The ML-estimated incompressibility associated with Ti13Se24 is 36 GPa.